Machine-learning estimates, not calculations

When Pm-3m VRh3(100) on P63/mmc Os(0001) is calculated with ML-estimated r2SCAN+rVV10, the interfacial work of separation is 5.82 J m-2. When CuAu-type NbIr(100) grown on CaCu5-type YCo$_5$(0001) is calculated with ML-estimated r2SCAN+rVV10, the interfacial work of separation is 4.59 J m-2. When I4/m Hf5Te4(110) on Fm-3m NdSe(100) is calculated with ML-estimated r2SCAN+rVV10, the interfacial work of separation is 0.9 J m-2. We ran ML-estimated r2SCAN+rVV10 on B1 LiF(100) grown on cubic MgS(100) and found that its interfacial work of separation is 0.36 J m-2. We ran ML-estimated r2SCAN+rVV10 on β-Ta$_2$N(10$\bar{1}$0) grown on cubic Rb$_2$S(111) (remark: this method failed a lab check: work of separation) and found that its interfacial work of separation is 0.85 J m-2. We ran ML-estimated r2SCAN+rVV10 on CsCl-type YAg(111) grown on trigonal Nd$_2$O$_2$S(0001) (remark: this method failed a lab check: work of separation) and found that its interfacial work of separation is 1.4 J m-2. We ran ML-estimated r2SCAN+rVV10 on orthorhombic TaNi$_3$(001) grown on orthorhombic V$_2$MoO$_8$(010) (remark: this method failed a lab check: work of separation) and found that its interfacial work of separation is 2.25 J m-2. We ran ML-estimated r2SCAN+rVV10 on cubic NiAl(111) grown on TiSi$_2$(001) (Cmcm) and found that its interfacial work of separation is 3.48 J m-2. When cubic LaH$_2$(111) grown on monoclinic Nb$_2$Se(001) is calculated with ML-estimated r2SCAN+rVV10, the interfacial work of separation is 1.33 J m-2. We ran ML-estimated r2SCAN+rVV10 on cubic PtSn$_2$(111) grown on layered perovskite Ca$_3$Ti$_2$O$_7$(100) (remark: this method failed a lab check: work of separation) and found that its interfacial work of separation is 0.83 J m-2. We ran ML-estimated r2SCAN+rVV10 on hexagonal Nb$_5$N$_6$(10$\bar{1}$0) grown on cubic BaS(100) (remark: this method failed a lab check: work of separation) and found that its interfacial work of separation is 1.62 J m-2. We ran ML-estimated r2SCAN+rVV10 on cubic LaRu$_2$(100) grown on rhombohedral Ti$_5$Al$_2$C$_3$(0001) and found that its interfacial work of separation is 3.94 J m-2. We ran ML-estimated r2SCAN+rVV10 on anosovite-type Ta$_3$N$_5$(001) grown on tetragonal RbAgO(101) and found that its interfacial work of separation is 1.18 J m-2. We ran ML-estimated r2SCAN+rVV10 on a Ba(110)/BaF$_2$(111) stack (remark: this method failed a lab check: a work of adhesion's change between two substrates) and found that its interfacial work of separation is 0.44 J m-2. We ran ML-estimated r2SCAN+rVV10 on orthorhombic YGe(010) grown on orthorhombic NiSi(011) and found that its interfacial work of separation is 2.41 J m-2. When cubic LuMg(100) grown on L21 Co$_2$FeGa(100) is calculated with ML-estimated r2SCAN+rVV10, the interfacial work of separation is 4.07 J m-2. When P63/mmc NiSb(0001) on P63/mmc La(0001) is calculated with ML-estimated r2SCAN+rVV10, the interfacial work of separation is 3.33 J m-2. When face-centered cubic Rh(111) grown on hexagonal CuS(0001) is calculated with ML-estimated r2SCAN+rVV10, the interfacial work of separation is 2.41 J m-2. We ran ML-estimated r2SCAN+rVV10 on hexagonal TaB$_2$(10$\bar{1}$1) grown on tetragonal PbTiO$_3$(100) (remark: this method failed a lab check: work of separation) and found that its interfacial work of separation is 1.51 J m-2. We ran ML-estimated r2SCAN+rVV10 on cubic Si(110) grown on cubic RbBr(110) and found that its interfacial work of separation is 0.35 J m-2. We ran ML-estimated r2SCAN+rVV10 on F-43m CdS(111)A on R-3m RbHoSe2(0001) and found that its interfacial work of separation is 0.3 J m-2. When P42/mnm SnO2(100) on P41212 SiO2(001) is calculated with ML-estimated r2SCAN+rVV10, the interfacial work of separation is 1.98 J m-2. When cubic YH$_2$(111) grown on tetragonal CuGaS$_2$(101) is calculated with ML-estimated r2SCAN+rVV10 (remark: this method failed a lab check: work of separation), the interfacial work of separation is 1.53 J m-2. When orthorhombic BaAg$_2$(011) grown on cubic YZn(100) is calculated with ML-estimated r2SCAN+rVV10, the interfacial work of separation is 1.56 J m-2. When a Sr(111)/B-terminated VB$_2$(0001) stack is calculated with ML-estimated r2SCAN+rVV10 (remark: this method has passed no lab check, and failed one on pairs that react), the interfacial work of separation is 2.94 J m-2. We ran ML-estimated r2SCAN+rVV10 on P-3m1 Ti2O(10-10) on R-3c InF3(11-20) (remark: this method failed a lab check: work of separation) and found that its interfacial work of separation is 4.07 J m-2. When cubic TaIr$_3$(111) grown on Cu3Au-type HfIr$_3$(100) is calculated with ML-estimated r2SCAN+rVV10, the interfacial work of separation is 5.63 J m-2. We ran ML-estimated r2SCAN+rVV10 on hexagonal Mo$_2$GaC(10$\bar{1}$2) grown on tetragonal BAsO$_4$(100) (remark: this method failed a lab check: work of separation) and found that its interfacial work of separation is 1.3 J m-2. We ran ML-estimated r2SCAN+rVV10 on cubic YMg(110) grown on monoclinic PbTi$_3$O$_7$(100) (remark: this method failed a lab check: work of separation) and found that its interfacial work of separation is 2.99 J m-2. We ran ML-estimated r2SCAN+rVV10 on rhombohedral Ti$_5$Al$_2$C$_3$(0001) grown on cubic LaRh$_2$(111) and found that its interfacial work of separation is 3.23 J m-2. When P63/mmc Mg(10-11) on Imma BaAg2(112) is calculated with ML-estimated r2SCAN+rVV10, the interfacial work of separation is 1.33 J m-2. We ran ML-estimated r2SCAN+rVV10 on L12-ordered CuAu$_3$(110) grown on orthorhombic ZrGe$_2$(021) and found that its interfacial work of separation is 2.15 J m-2.